Rough figures, taken from calculations and perturbed at random

| crystal | space group | case | method | remark | result |
|---|---|---|---|---|---|
| c-Si | - | defect pair of a N interstitial defect and an O interstitial defect | approximate HSE06 | - | binding energy (positive if they attract) (N_i(-1) + O_i(0) → N_i–O_i(-1)) 1.33 eV |
| HfO2 | Pca21 | Si on Hf's site next to a vacancy of Hf | approximate HSE06 | Si_Hf–v_Hf(-4) may not be converged; v_Hf(-4) may not be converged; v_Hf can rearrange into a lower defect | binding energy (positive if they attract) (Fermi level at the conduction band's bottom) -0.78 eV |